| crystal | functional | interface energy [J m-2] |
|---|---|---|
| ZnSe(001)/TaCr2 interface | ML-DFT (r2SCAN) | 1.14 |
| GaP(001)/LuSi interface | ML-DFT (r2SCAN) | -0.26 |